Estimated by a model fitted to DFT

- hexagonal GaN(11-20)/rhombohedral RbLaO2(10-14) interface: ML-predicted r2SCAN+rVV10 work per unit area to separate the interface into two free surfaces 1.54 J/m2
- tetragonal CdZnTe2(001) [zincblende (100)]/orthorhombic Zn2SnO4(001) [spinel (100)] interface: ML-predicted r2SCAN+rVV10 work per unit area to separate the interface into two free surfaces 1.2 J/m2